Q: What does ML-r2SCAN give for CuCa2BaF8 (space group P-1) (at a temperature of 300 K)?
A: The median free path ℓ of the phonons that carry heat is 6.9 nm.

Task: estimate the ML-r2SCAN result for SrCaNbRhO6 (space group Fm-3m) (at 300 K).
Answer: median free path ℓ of the phonons that carry heat 4.9 nm

Task: estimate the ML-r2SCAN result for CuBe2O3 (space group Immm) (at a temperature of 300 K).
Answer: median free path ℓ of the phonons that carry heat 80 nm

Task: estimate the ML-r2SCAN result for zircon-type HoAsO4 (at a temperature of 300 K).
Answer: median free path ℓ of the phonons that carry heat 51 nm

Q: What does ML-r2SCAN give for Gd2SiO5 (space group Pnma) (at 300 K)?
A: The median free path ℓ of the phonons that carry heat is 66 nm.

Task: estimate the ML-r2SCAN result for CrSr3O6 (space group P213) (at a temperature of 300 K).
Answer: median free path ℓ of the phonons that carry heat 15.2 nm

Q: What does ML-r2SCAN+rVV10 give for NbAg3Se4 (space group P-43m) (at a temperature of 300 K)?
A: The median free path ℓ of the phonons that carry heat is 62 nm.

Task: estimate the ML-r2SCAN+rVV10 result for YPSe4 (space group I41/acd) (at a temperature of 300 K).
Answer: median free path ℓ of the phonons that carry heat 29.1 nm

Q: What does ML-r2SCAN+U give for MnFeSm2O6 (space group I4mm) (at a temperature of 300 K)?
A: The median free path ℓ of the phonons that carry heat is 43 nm.

Task: estimate the ML-r2SCAN+rVV10 result for TiSr15O17 (space group Pmm2) (at a temperature of 300 K).
Answer: median free path ℓ of the phonons that carry heat 58 nm

Task: estimate the ML-r2SCAN result for UCu3S4 (space group C2) (at a temperature of 300 K).
Answer: median free path ℓ of the phonons that carry heat 42 nm

Q: What does ML-r2SCAN give for KZn2BS3Cl2 (space group R32) (at a temperature of 300 K)?
A: The median free path ℓ of the phonons that carry heat is 5.6 nm.

Q: What does ML-r2SCAN give for Bi3(TeO6)(BO3) (space group P63) (at 300 K)?
A: The median free path ℓ of the phonons that carry heat is 37 nm.

Task: estimate the ML-r2SCAN result for Cu4S9P2 (space group Pnma) (at a temperature of 300 K).
Answer: median free path ℓ of the phonons that carry heat 28.6 nm

Q: What does ML-r2SCAN give for Hf2Rb2O5 (space group Pnna) (at a temperature of 300 K)?
A: The median free path ℓ of the phonons that carry heat is 8.3 nm.

Task: estimate the ML-r2SCAN+U+rVV10 result for VMoO5F (space group P-1) (at 300 K).
Answer: median free path ℓ of the phonons that carry heat 10.3 nm

Task: estimate the ML-r2SCAN+U result for Ni2CoYNd2O8 (space group Cc) (at a temperature of 300 K).
Answer: median free path ℓ of the phonons that carry heat 32.1 nm

Task: estimate the ML-r2SCAN result for In2BeO6 (space group P42/mnm) (at 300 K).
Answer: median free path ℓ of the phonons that carry heat 41 nm

Q: What does ML-r2SCAN give for CdCu2SiO4 (space group P-1) (at a temperature of 300 K)?
A: The median free path ℓ of the phonons that carry heat is 19.4 nm.

Q: What does ML-r2SCAN+U give for SnMnO4 (space group I41md) (at a temperature of 300 K)?
A: The median free path ℓ of the phonons that carry heat is 63 nm.

Q: What does ML-r2SCAN+rVV10 give for MgSr2As2 (space group Cmc21) (at a temperature of 300 K)?
A: The median free path ℓ of the phonons that carry heat is 31.3 nm.

Q: What does ML-r2SCAN+rVV10 give for Al2Tl2Ge2MoSe10 (space group C2/c) (at a temperature of 300 K)?
A: The median free path ℓ of the phonons that carry heat is 3.47 nm.

Task: estimate the ML-r2SCAN+rVV10 result for TiZn15O17 (space group Pmn21) (at a temperature of 300 K).
Answer: median free path ℓ of the phonons that carry heat 126 nm

Q: What does ML-r2SCAN give for Cd9Sb2Se2O18 (space group I-4m2) (at 300 K)?
A: The median free path ℓ of the phonons that carry heat is 12.7 nm.